Machine-learning estimates, not calculations

1. P6/mmm ScB2(11-20) on P63/mcm Nb5N6(10-12): surrogate r2SCAN+rVV10 work of separation 3.27 J/m²